| Crystal | Symmetry | Theory | Average interband dielectric loss factor ε″ over the 800–2500 nm band |
|---|---|---|---|
| intermetallic GaCo2Zn | P4/mmm | ML-r²SCAN | 28.8 |
| cobalt iron selenide CoFeSe3 | Pca21 | ML-r2SCAN+rVV10 | 21.1 |
| Ta6V3In6Ir9Au8 | P4/mmm | ML-r²SCAN | 39.6 |
| intermetallic Sc2NbZn4Pd5 | Fmm2 | ML-r²SCAN | 44.6 |
| Ba2Zn3 | Immm | ML-r²SCAN | 33.2 |
| copper silicide CuSi2 | Cmce | ML-r²SCAN | 29.0 |
| Sc2MgTaN | P4/mmm | ML-r²SCAN | 23.4 |
| intermetallic Hf8Co | I4/mmm | ML-r²SCAN | 47.7 |
| intermetallic Y4VIr2Zn | R-3m | ML-r²SCAN | 34.5 |
| TiZr3P2As2 | P3m1 | ML-r²SCAN | 34.3 |
| platinum bismuth silicide Pt7BiSi2 | I4/mmm | ML-r²SCAN | 41.3 |
| cerium titanium nitride CeTi5N6 | C2/m | ML-r²SCAN | 33.1 |
| intermetallic Co5Ni4Ir | P1 | ML-r²SCAN | 55.7 |
| calcium palladium platinum arsenide Ca2PdPt3As4 | P-4m2 | ML-r²SCAN | 35.7 |
| Ti21Al5Cr3In3 | Pmmm | ML-r²SCAN | 41.5 |
| intermetallic InW2Zn4 | I4/mmm | ML-r²SCAN | 24.4 |